According to ML-r²SCAN+rVV10 with HSE06 band edges, the YZn(110)/ScAl₃N₄(010) [wurtzite (11-20)] interface (remark: this method failed a lab check) has a φBn of 2.09 eV.